ML-r2SCAN+rVV10 predicts that Fm-3m ErSb(100) on P-62m CaP(10-10) (remark: this method failed a lab check) has an interfacial work of separation of 1.08 J m-2.
ML-r2SCAN+rVV10 gives Im-3m Fe(110) on Pnma SnSe(100) (remark: this method failed a lab check) an interfacial work of separation of 1.81 J m-2.